Estimates for ideal, clean interfaces

Within estimated r2SCAN+rVV10, the CoSi(100)/NiBr<sub>2</sub>(0001) interface (remark: this method failed a lab check: work of separation) is found to have an interface separation energy of 0.4 J/m².
Within estimated r2SCAN+rVV10, F-43m CdSe(110) on I-42d AgGaSe2(103) is found to have an interface separation energy of 0.41 J/m².
Within estimated r2SCAN+rVV10, the CaS(100)/MgB<sub>9</sub>N(0001) interface is found to have an interface separation energy of 0.62 J/m².
Within estimated r2SCAN+rVV10, P4/mbm Nb3B2(100) on P-6m2 NbN(10-10) is found to have an interface separation energy of 3.44 J/m².
Within estimated r2SCAN+rVV10, Fm-3m Fe3Al(111) on F-43m BeTe(111)A (remark: this method failed a lab check: work of separation) is found to have an interface separation energy of 2.28 J/m².
Within estimated r2SCAN+rVV10, Pbcm CaNb2O4(100) on Pm-3m TlBr(110) is found to have an interface separation energy of 0.76 J/m².
the CoAl(110)/FePd(101) interface was studied in estimated r2SCAN+rVV10, where its interface separation energy equals 4.06 J/m².
Within estimated r2SCAN+rVV10, the hexagonal ZnS(0001)B/Cu<sub>2</sub>HgSiS<sub>4</sub>(010) interface is found to have an interface separation energy of 0.36 J/m².
the TaB(001)/Y<sub>6</sub>WO<sub>12</sub>(10-11) interface was studied in estimated r2SCAN+rVV10 (remark: this method failed a lab check: work of separation), where its interface separation energy equals 2.69 J/m².
Within estimated r2SCAN+rVV10, the PdHg(101)/Mo<sub>2</sub>GaC(10-12) interface is found to have an interface separation energy of 2.27 J/m².
Within estimated r2SCAN+rVV10, the Pd(111)/ZnSnAs<sub>2</sub>(110) interface (remark: this method failed a lab check: work of separation) is found to have an interface separation energy of 2.49 J/m².
Within estimated r2SCAN+rVV10, the Zn(0001)/Ti<sub>2</sub>InN(0001) interface is found to have an interface separation energy of 3.37 J/m².
Pnnm CrB4(101) on Fm-3m RaF2(111) was studied in estimated r2SCAN+rVV10 (remark: this method failed a lab check: work of separation), where its interface separation energy equals 1.35 J/m².
the TiAl(110)/LuPd(110) interface was studied in estimated r2SCAN+rVV10, where its interface separation energy equals 2.45 J/m².
V(110) on ScPO4(100) (zircon structure) was studied in estimated r2SCAN+rVV10 (remark: this method failed a lab check: a work of adhesion's change between two substrates), where its work of interfacial separation per unit area equals 1.31 J/m².
the Ni<sub>2</sub>Ge(101)/V(111) interface was studied in estimated r2SCAN+rVV10, where its interface separation energy equals 4.83 J/m².
the RuO<sub>2</sub>(110)/InSb(100) interface was studied in estimated r2SCAN+rVV10 (remark: this method failed a lab check: work of separation), where its interface separation energy equals 1.85 J/m².
Within estimated r2SCAN+rVV10, Pmc21 InGaN2(100) [wurtzite (11-20)] on Fd-3m MgAl2O4(100) is found to have an interface separation energy of 3.17 J/m².
the ThSe<sub>2</sub>(101)/BaF<sub>2</sub>(111) interface was studied in estimated r2SCAN+rVV10, where its interface separation energy equals 0.64 J/m².
Within estimated r2SCAN+rVV10, Ibam Ti6Ge5(010) on R-3m Ba2NF(10-14) (remark: this method failed a lab check: work of separation) is found to have an interface separation energy of 1.68 J/m².
the Pd<sub>7</sub>Se<sub>4</sub>(010)/ZrW<sub>2</sub>(100) interface was studied in estimated r2SCAN+rVV10, where its interface separation energy equals 4.46 J/m².
Within estimated r2SCAN+rVV10, P-3m1 TiSe2(0001) on P-6m2 ZrTe(10-11) is found to have an interface separation energy of 1.44 J/m².
Zr(0001) on top of MnP-type NiSi(210) was studied in estimated r2SCAN+rVV10 (remark: this method has passed no lab check, and failed one on pairs that react), where its work of interfacial separation per unit area equals 3.83 J/m².
Within estimated r2SCAN+rVV10, R-3m Sr3V2O8(01-12) on F-43m InSb(110) is found to have an interface separation energy of 0.39 J/m².
P4/mmm FePt(100) on Fddd RuGa2(010) was studied in estimated r2SCAN+rVV10 (remark: this method failed a lab check: work of separation), where its interface separation energy equals 3.39 J/m².
Within estimated r2SCAN+rVV10, Pmmn Cu3Sn(100) on Fm-3m Cu(100) is found to have an interface separation energy of 2.72 J/m².
Fm-3m Rh(111) on R-3c Cr2O3(0001) was studied in estimated r2SCAN+rVV10 (remark: this method failed a lab check: work of separation), where its interface separation energy equals 1.74 J/m².
the LaCuO<sub>3</sub>(11-20)/fcc Co(110) interface was studied in estimated r2SCAN+rVV10, where its interface separation energy equals 3.06 J/m².
Within estimated r2SCAN+rVV10, the Cu(100)/Ba<sub>5</sub>Sb<sub>4</sub>(100) interface (remark: this method failed a lab check: work of separation) is found to have an interface separation energy of 1.65 J/m².
the Hf<sub>2</sub>S(0001)/TiB(210) interface was studied in estimated r2SCAN+rVV10, where its interface separation energy equals 3.79 J/m².
P63/mmc Ru(0001) on I-42m Cu2ZnGeS4(103) was studied in estimated r2SCAN+rVV10 (remark: this method failed a lab check: work of separation), where its interface separation energy equals 2.48 J/m².
the NiB(010)/BaAg<sub>5</sub>(10-10) interface was studied in estimated r2SCAN+rVV10, where its interface separation energy equals 1.87 J/m².